Neural-network predictions for real and hypothetical materials

amorphous titanium niobium silicon oxide (Nb/(Ti+Nb+Si) = 0.28, Si/(Ti+Nb+Si) = 0.14) was studied in ML-r2SCAN+rVV10 (remark: a learned potential made the glass), where its formation energy equals -3.10 eV/atom.